Estimated by a model fitted to DFT

P63/mmc Re(0001) on R-3 ZnGeO3(0001) was studied in ML-r²SCAN+rVV10 (remark: this method failed a lab check: work of separation), where its interfacial work of separation equals 2.3 J m⁻².

Within ML-r²SCAN+rVV10, cubic ZrC(100) grown on orthorhombic ZnSiN2(010) (remark: this method failed a lab check: work of separation) is found to have an interfacial work of separation of 1.62 J m⁻².

face-centered cubic Al(100) grown on trigonal Ti3O(0001) was studied in ML-r²SCAN+rVV10, where its interfacial work of separation equals 3.74 J m⁻².

Within ML-r²SCAN+rVV10, orthorhombic PtGe(001) grown on tetragonal BaTiO3(100) (remark: this method failed a lab check: work of separation) is found to have an interfacial work of separation of 1.27 J m⁻².

Within ML-r²SCAN+rVV10, tetragonal Zr3Si(100) grown on cubic ZrC(100) is found to have an interfacial work of separation of 2.71 J m⁻².

cubic SrTiO3(100) grown on ilmenite-type CaSnO3(10-14) was studied in ML-r²SCAN+rVV10, where its interfacial work of separation equals 1.33 J m⁻².

cubic BaNbO3(100) grown on bct In(001) was studied in ML-r²SCAN+rVV10, where its interfacial work of separation equals 0.96 J m⁻².

Within ML-r²SCAN+rVV10, cubic SrTl(111) grown on rhombohedral Ga2O3(0001) (remark: this method failed a lab check: work of separation) is found to have an interfacial work of separation of 1.85 J m⁻².

Within ML-r²SCAN+rVV10, I4/mmm Pa(110) on I-4 Zr3Te(100) is found to have an interfacial work of separation of 3 J m⁻².

Within ML-r²SCAN+rVV10, the Ca(001)/thortveitite-type Y2Si2O7(110) interface (remark: this method failed a lab check: a work of adhesion's change between two substrates) is found to have an interfacial work of separation of 1 J m⁻².

Within ML-r²SCAN+rVV10, cubic KZnF3(110) grown on rhombohedral CdCN2(11-20) is found to have an interfacial work of separation of 0.8 J m⁻².

Within ML-r²SCAN+rVV10, Pnma Sr3SiO(100) on Pnma Sr3GeO(100) is found to have an interfacial work of separation of 1.61 J m⁻².

Within ML-r²SCAN+rVV10, tetragonal Co2B(101) grown on monoclinic TiS3(10-1) (remark: this method failed a lab check: work of separation) is found to have an interfacial work of separation of 1.94 J m⁻².

Within ML-r²SCAN+rVV10, P63/mmc Zr2InN(0001) on P4/mmm TiAl(110) is found to have an interfacial work of separation of 3.74 J m⁻².

tetragonal Nb5Se4(110) grown on orthorhombic ZrSi(001) was studied in ML-r²SCAN+rVV10, where its interfacial work of separation equals 1.62 J m⁻².

Within ML-r²SCAN+rVV10, hexagonal Ti3Se4(10-10) grown on D8m W5Si3(101) is found to have an interfacial work of separation of 2.53 J m⁻².

Within ML-r²SCAN+rVV10, P63/mmc MnBi(10-10) on I-43d Y2C3(110) is found to have an interfacial work of separation of 1.68 J m⁻².

γ-Ni(100) grown on tetragonal Rb2CaH4(001) was studied in ML-r²SCAN+rVV10 (remark: this method failed a lab check: work of separation), where its interfacial work of separation equals 0.91 J m⁻².

tetragonal Ti5Si4(101) grown on monoclinic Pt5Se4(001) was studied in ML-r²SCAN+rVV10, where its interfacial work of separation equals 2.43 J m⁻².

Within ML-r²SCAN+rVV10, Fm-3m Pd(110) on Pnma SrSnO3(001) (remark: this method failed a lab check: work of separation) is found to have an interfacial work of separation of 1.8 J m⁻².

Within ML-r²SCAN+rVV10, cubic CeO2(110) grown on cubic BeSe(110) is found to have an interfacial work of separation of 1.7 J m⁻².

the In(101)/Ta-terminated ε-Fe2N-type Ta2N(10−11) interface was studied in ML-r²SCAN+rVV10 (remark: this method has passed no lab check, and failed one on pairs that react), where its interfacial work of separation equals 3.11 J m⁻².

Within ML-r²SCAN+rVV10, CuAu-I-type MnPt(110) grown on hexagonal K3Sb(10-10) (remark: this method failed a lab check: work of separation) is found to have an interfacial work of separation of 1.06 J m⁻².

Within ML-r²SCAN+rVV10, hexagonal close-packed Lu(10-10) grown on orthorhombic CaTiO3(010) (remark: this method failed a lab check: work of separation) is found to have an interfacial work of separation of 2.83 J m⁻².

tetragonal Nb3Si(100) grown on orthorhombic TiSi(210) was studied in ML-r²SCAN+rVV10, where its interfacial work of separation equals 3.59 J m⁻².

Within ML-r²SCAN+rVV10, the Rh(111)/cuprite-type Cu2O(111) interface (remark: this method failed a lab check: a work of adhesion's change between two substrates) is found to have an interfacial work of separation of 2.31 J m⁻².

orthorhombic CaAg(111) grown on delafossite PtCoO2(0001) was studied in ML-r²SCAN+rVV10, where its interfacial work of separation equals 4.13 J m⁻².

Within ML-r²SCAN+rVV10, Im-3m W(110) on Fd-3m LuRh2(111) is found to have an interfacial work of separation of 5.33 J m⁻².

Within ML-r²SCAN+rVV10, I41/amd YSi2(001) on Fm-3m Ag(111) is found to have an interfacial work of separation of 1.87 J m⁻².

Within ML-r²SCAN+rVV10, P4/nmm CuMnAs(100) on P63mc CdS(11-20) (remark: this method failed a lab check: work of separation) is found to have an interfacial work of separation of 0.96 J m⁻².

cubic YH2(111) grown on oP10-CrB4(001) was studied in ML-r²SCAN+rVV10, where its interfacial work of separation equals 2.51 J m⁻².

Rh(001) on NaTaO3(001) (orthorhombic perovskite structure) was studied in ML-r²SCAN+rVV10 (remark: this method failed a lab check: a work of adhesion's change between two substrates), where its interfacial work of separation equals 1.39 J m⁻².